Predictions of a model fitted to DFT for materials that may not exist

When glassy LaSiMgOx (La:Si:Mg = 57:34:9) is calculated with ML-r2SCAN (remark: a learned potential made the glass), the formation energy per atom (ΔE_f) is -3.4 eV/atom.
When InMg6La2 (C2/m) is calculated with ML-r2SCAN, the predicted E_gap is 0.0 eV.